Surrogate-model predictions

formula  symmetry  case  functional  hopping barrier for long-range diffusion [eV]
SiC  F-43m  P interstitial in the -1 charge state, 3C  ML-predicted r2SCAN  1.61